Note: every value here is a machine-learned estimate of the named method's result; none was calculated or measured. Some random noise has been added.

The estimated HSE06 number for the capture energy (drop in energy on adding one neutral interstitial to the neutral cluster) of a single Mo interstitial added to a vacant site bordered by three As in substitutional positions in Ge is 2.71 eV.
The estimated HSE06 value of the total association energy (energy released when the vacancy and all dopants come together, all species neutral) for the BiGa3V complex in Si (Fd-3m) is 6.39 eV.
The estimated HSE06 data give the pair binding energy for an extra Pd atom between lattice sites immediately neighbouring the Mo-on-Ge substitution in Ge (remark: all defects neutral) as 1.4 eV.
At the estimated HSE06 level, the pair binding energy (energy of the isolated neutral defects minus that of the neutral pair) for Ge containing Ga occupying one Ge site and the Br-on-Ge substitution as nearest neighbours is 1.7 eV.
For a system consisting of a defect pair in silicon with substitutional Ru next to the Cl interstitial, the estimated HSE06 neutral-state binding energy is about 0.1 eV.
Within estimated HSE06, the complex binding energy (sum of the two neutral formation energies minus that of the neutral pair) for the first-neighbour pair formed by substitutional Mn on the Si site and the Y_Si substitutional defect in Si comes to 1.8 eV.
Turning to the first-neighbour pair formed by Zr at an interstitial site and the F_Si substitutional defect in silicon (remark: all defects neutral), the estimated HSE06 defect-defect binding energy amounts to 2.8 eV.
The short answer is that the estimated HSE06 pair stabilization energy (energy saved by combining two neutral defects into a neutral complex) for the first-neighbour pair formed by P at a site normally held by Ge and the B interstitial in SiGe, ordered as zinc blende (the real alloy is random) is 1.38 eV.
The table lists the estimated HSE06 binding energy (energy released when two neutral defects form a neutral pair) for Ba on a host lattice site in the first coordination shell of a vacant lattice site in Si (Fd-3m) as 3.00 eV.
